{"compound": "triclinic Ca₂Zr₂Mn₂CdBr₁₈", "space_group": "P1̄, triclinic", "method": "ML-HSE06 hybrid DFT", "predicted E_g [eV]": 3.54}
{"compound": "monoclinic LaGaTe₂", "space_group": "P2₁/m, monoclinic", "method": "ML-GW (G₀W₀@r²SCAN)", "predicted E_g [eV]": 1.65}
{"compound": "trigonal NaLu₂In₆Cu₃Te₁₂", "space_group": "P3̄m1, trigonal", "method": "ML-HSE06 hybrid DFT", "predicted E_g [eV]": 0.07}
{"compound": "trigonal LiLaBe₂H₈", "space_group": "P3̄, trigonal", "method": "ML-HSE06 hybrid DFT", "predicted E_g [eV]": 4.38}
{"compound": "tetragonal Sr₈BiSb₅", "space_group": "I4̄, tetragonal", "method": "ML-HSE06 hybrid DFT", "predicted E_g [eV]": 0.00}
{"compound": "trigonal TlEuO₃", "space_group": "P3̄c1, trigonal", "method": "ML-G0W0 with spin-orbit coupling", "predicted E_g [eV]": 1.79}
{"compound": "monoclinic KRbTe₅", "space_group": "Cm, monoclinic", "method": "ML-HSE06 hybrid DFT", "predicted E_g [eV]": 0.68}
{"compound": "monoclinic FrTaCl₆", "space_group": "C2/c, monoclinic", "method": "ML-HSE06 hybrid DFT", "predicted E_g [eV]": 4.08}
{"compound": "monoclinic K₃AlO₃", "space_group": "C2/m, monoclinic", "method": "an ML model of an optimally tuned hybrid", "predicted E_g [eV]": 6.35}
{"compound": "Rb2Mn2Se2S", "space_group": "I-4m2", "method": "ML-HSE06 hybrid DFT", "predicted E_g [eV]": 3.15}
{"compound": "trigonal NdTiSbO₆", "space_group": "P312, trigonal", "method": "ML-HSE06 hybrid DFT", "remark": "4f levels left out", "predicted E_g [eV]": 4.65}
{"compound": "monoclinic RbSrNbS₄", "space_group": "C2, monoclinic", "method": "ML-HSE06 hybrid DFT", "predicted E_g [eV]": 2.93}
{"compound": "MgBe3B2O7", "space_group": "P21", "method": "ML-HSE06 hybrid DFT", "predicted E_g [eV]": 8.15}
{"compound": "RbTl4AgBiIBr9", "space_group": "P-1", "method": "ML-HSE06 hybrid DFT", "predicted E_g [eV]": 1.06}
{"compound": "monoclinic ReAl₂Sn", "space_group": "P2₁/c, monoclinic", "method": "ML-HSE06 hybrid DFT", "predicted E_g [eV]": 0.64}
{"compound": "tetragonal Ba₄Hf₃O₁₀", "space_group": "I4/mmm, tetragonal", "method": "ML-HSE06 hybrid DFT", "predicted E_g [eV]": 5.23}